ML-r2SCAN+rVV10 with HSE06 band edges gives Ti5Si4(001) (P41212) on top of InGaO3(10-10) (P63/mmc) (remark: this method failed a lab check) an electron barrier of 0.04 eV. ML-r2SCAN+rVV10 with HSE06 band edges predicts that MoB(001) (I41/amd) on top of CuBr(110) (F-43m) (remark: this method failed a lab check) has an electron barrier of 1.08 eV. ML-r2SCAN+rVV10 with HSE06 band edges gives DyH2(111) (Fm-3m) on top of BaZnOS(011) (Cmcm) (remark: this method failed a lab check; 4f levels left out) an electron barrier of 0.72 eV. ML-r2SCAN+rVV10 with HSE06 band edges predicts that IrO2(100) (P42/mnm) on top of Sr2PdO3(001) (Immm), coincidence cell 2 (remark: this method failed a lab check) has an electron barrier of 1.25 eV. ML-r2SCAN+rVV10 with HSE06 band edges predicts that LaCu2(10-10) (P6/mmm) on top of Si3N4(10-10) (P31c) (remark: this method failed a lab check) has an electron barrier of 3.76 eV. ML-r2SCAN+rVV10 with HSE06 band edges gives PtGe2(101) (Pnnm) on top of KO(110) (Cmce) (remark: this method failed a lab check) an electron barrier of 2.39 eV. ML-r2SCAN+rVV10 with HSE06 band edges predicts that CoGe2(110) (Cmce) on top of WS2(0001) (P63/mmc) (remark: this method failed a lab check) has an electron barrier of 0.64 eV. ML-r2SCAN+rVV10 with HSE06 band edges predicts that PdCu3(111) (Pm-3m) on top of GaAs(111)B (F-43m) (remark: this method failed a lab check) has an electron barrier of 0.87 eV. ML-r2SCAN+rVV10 with HSE06 band edges gives ThN(100) (Fm-3m) on top of GeTe(11-20) (R3m) (remark: this method failed a lab check) an electron barrier of 0.44 eV. ML-r2SCAN+rVV10 with HSE06 band edges predicts that I4/mmm Gd2BiO2(001) on Fm-3m Rb2Te(110) (remark: this method failed a lab check; 4f levels left out) has an electron barrier of 0.34 eV. ML-r2SCAN+rVV10 with HSE06 band edges gives P63/mmc La(0001) on Cm AlGa3N4(010) [wurtzite (11-20)] (remark: this method failed a lab check) an electron barrier of 1.39 eV. ML-r2SCAN+rVV10 with HSE06 band edges gives P6/mmm YGa2(10-11) on R-3m Bi2GeTe4(0001) (remark: this method failed a lab check) an electron barrier of -0.47 eV.